Surrogate-model predictions

When Pm-3n Nb3Au(100) on P63/mmc Co(0001) is calculated with ML-predicted r2SCAN+rVV10, the work of separation is 3.97 J/m².
When Bi2O2Se (101) deposited on PtS (110) is calculated with ML-predicted r2SCAN+rVV10, the work of separation is 1.19 J/m².
We ran ML-predicted r2SCAN+rVV10 on Zr5Si3 (0001) deposited on HoHg (111) and found that its work of separation is 2.76 J/m².
We ran ML-predicted r2SCAN+rVV10 on AuZn (110) deposited on HfB2 (10-11) and found that its work of separation is 2.82 J/m².
When La2BiO2 (101) deposited on RbHoSe2 (10-14) is calculated with ML-predicted r2SCAN+rVV10 (remark: this method failed a lab check: work of separation), the work of separation is 0.78 J/m².
We ran ML-predicted r2SCAN+rVV10 on Ti2AlN (0001) deposited on RbAlF4 (100) (remark: this method failed a lab check: work of separation) and found that its work of separation is 0.67 J/m².
When Fd-3m YNi2(100) on Pm-3n W(100) is calculated with ML-predicted r2SCAN+rVV10, the work of separation is 5.01 J/m².
When Ga (001) deposited on InAs (111)A is calculated with ML-predicted r2SCAN+rVV10 (remark: this method failed a lab check: work of separation), the work of separation is 1.27 J/m².
When MgB2 (10-10) deposited on BaGeF6 (01-12) is calculated with ML-predicted r2SCAN+rVV10 (remark: this method failed a lab check: work of separation), the work of separation is 1.07 J/m².
When TaSi2 (0001) deposited on LaOF (101) is calculated with ML-predicted r2SCAN+rVV10 (remark: this method failed a lab check: work of separation), the work of separation is 1.55 J/m².
We ran ML-predicted r2SCAN+rVV10 on AgInSe2 (110) deposited on As2Se3 (010) and found that its work of separation is 0.31 J/m².
When I4/mmm Pt2Si(101) on Cmcm TiSi2(001) is calculated with ML-predicted r2SCAN+rVV10, the work of separation is 2.9 J/m².
When Im-3m Li(111) on P63/mmc Tc(0001) is calculated with ML-predicted r2SCAN+rVV10, the work of separation is 2.2 J/m².
When CuPd(110) on MgTiO3(0001) (ilmenite structure) is calculated with ML-predicted r2SCAN+rVV10 (remark: this method failed a lab check: a work of adhesion's change between two substrates), the work of separation is 0.99 J/m².
When Cc Ga2Se3(010) on I-42d CuGaSe2(110) is calculated with ML-predicted r2SCAN+rVV10, the work of separation is 1.11 J/m².
When Pt (111) on brookite-type TiO2 (110) is calculated with ML-predicted r2SCAN+rVV10 (remark: this method failed a lab check: a work of adhesion's change between two substrates), the work of separation is 0.86 J/m².